Li2YBiS4 in No. 10; ML-r²SCAN; Tr(κ_L)/3 of the isotopically pure material at room temperature (BTE, r2SCAN functional): 1.48 W/(m K)
orthorhombic Ag8SiS6, calculated at 300 K; ML-r²SCAN; isotopically pure lattice thermal conductivity: 0.288 W/(m K)
NaBaIrH6 in No. 216, calculated at 300 K; ML-r²SCAN; isotopically pure lattice thermal conductivity: 3.17 W/(m K)
OsSe2 in Pnnm, at 300 K; ML-r²SCAN; isotopically pure lattice thermal conductivity: 37 W/(m K)
K3GdAl7V2Ga9O32 in No. 11; ML-r²SCAN; Tr(κ_L)/3 of the isotopically pure material at room temperature (BTE, r2SCAN functional): 4.8 W/(m K)
ordered CuGaTe0.5Se1.5 in No. 5; ML-r²SCAN+rVV10; Tr(κ_L)/3 of the isotopically pure material at room temperature (BTE, r2SCAN functional): 7.9 W/(m K)
CrF3 in No. 148, calculated at 300 K; ML-r²SCAN+U+rVV10; isotopically pure lattice thermal conductivity: 16.8 W/(m K)
ZnSb2 in No. 98, calculated at 300 K; ML-r²SCAN+rVV10; isotopically pure lattice thermal conductivity: 2.30 W/(m K)